{"formula": "triclinic ZnV2O2Cl8", "sg": "P-1, no. 2", "xc": "ML-r2SCAN+rVV10", "energy separation between the two lowest conduction bands [eV]": 0.02}
{"formula": "orthorhombic LaY2O4F", "sg": "Pbca, no. 61", "xc": "ML-r2SCAN shifted to the HSE06 gap", "589 nm refractive index": 1.93}
{"formula": "orthorhombic K2Pd3S4 (potassium palladium sulfide)", "sg": "Fmmm, no. 69", "xc": "ML-HSE06 hybrid DFT", "predicted min. direct gap (incl. SOC) [eV]": 2.10}
{"formula": "trigonal SrMgO2 (strontium magnesium oxide)", "sg": "P3121, no. 152", "xc": "ML-r2SCAN meta-GGA", "integrated intensity of the strongest infrared absorption band [km/mol]": 455}